formula  space group  functional  highest longitudinal-optic (LO) polar mode frequency [cm⁻¹]
trisodium niobate  I$\bar{4}$3m  ML-DFT-r2SCAN  749